# ML estimates for possibly hypothetical materials

ML-r2SCAN+rVV10 gives BiLi₂O₆Ta (P2/c) an electron effective mass of 0.74 electron masses. ML-r2SCAN+rVV10 gives Cl₆GdNaRb₂ (C2/m) an electron effective mass of 31 electron masses. ML-HSE predicts that BaSrSnO4 (Cmcm) has an electron effective mass of 0.37 electron masses. ML-r²SCAN predicts that Mg₃Sn₈Sr₂₁Te₄ (P2₁/c) has an electron effective mass of 0.86 electron masses.